Source of all values: a machine-learned model estimating the named method's output, not calculations or measurements. Some random noise has been added.

Evaluating the segregation energy (energy change on moving the dopant from inside the semiconductor to its most stable interface site) for an interface between TaSi2 and Ge(110) containing one Al atom in an interstitial position (remark: an idealized interface) with ML-predicted DFT-r2SCAN gives -3.0 eV.
ML-predicted DFT-r2SCAN | substitutional Ge on the Si site at an interface site in the Cd (hcp)/Si(110) stack (remark: an idealized interface) | solute segregation energy (energy with the dopant at its preferred interface site less that with it in the semiconductor) | about -0.10 eV
For reference, the ML-predicted r2SCAN+rVV10 relaxed separation work for a film of Pd(111) on La2O3(0001) with 1.9e14 atoms/cm² of Al at the interface (remark: this method failed a lab check: a work of adhesion's change between two substrates) is 1.5 J/m².
The entry for F on Si's site next to Y on Si's site in zinc-blende SiGe (F-43m, an ordered alloy) records the ML-predicted DFT-HSE06 binding energy (neutral defects, positive means attraction) as 3.0 eV.
If you need the relaxed work of adhesion for W(110) on ZrN(001) with a sheet density of 1.3e15 N atoms per cm² trapped beneath the film (remark: not checked against measurements), ML-predicted DFT-r2SCAN gives about 2.47 J/m².
The ML-predicted DFT-r2SCAN work of adhesion (energy per area to part the interface into relaxed surfaces, leaving the impurity where the energy is lower) for a layer of Sc(0001) on a substrate of MgAl2O4(001) with 13.1 atoms of H per square nanometre sandwiched between them (remark: not checked against measurements) is 0.68 J/m².
Evaluating the neutral complex binding energy for the nearest-neighbour pair of a single H adatom and a single Ni atom replacing Mo in MoSe2 monolayer with ML-predicted DFT-HSE06 gives about 1.3 eV.
ML-predicted DFT-HSE06 pairing energy (energy released on pairing) for neutral pair from neutral constituents for interstitial N next to interstitial O in cubic Y2O3 (Ia-3): 2.1 eV.
With ML-predicted DFT-HSE06, the binding energy of the added interstitial for the defect in α-Ge made by adding one H atom in an interstitial position to a monovacancy with four Be substituted in its first shell (remark: all defects neutral) is about 2.4 eV.
What does ML-predicted DFT-HSE06 give for the stepwise interstitial binding energy of diamond-cubic Ge (Fd-3m) containing an extra Nb atom between lattice sites attached to the vacancy-centred Zn4V cluster (remark: all defects neutral)? 2.5 eV.
[ML-predicted DFT-HSE06] The trap binding energy (last interstitial only, all species neutral, positive if trapped) for the defect in Ge made by adding the Al_i defect to a vacancy whose nearest neighbours include three Be is 3.4 eV.
ML-predicted DFT-r2SCAN predicts the interfacial segregation energy (energy at the preferred interface site, taking the semiconductor interior as zero) for the Cr interstitial at an interface site in the Tl/SiGe(110) stack (remark: an idealized interface) to be about -0.8 eV.
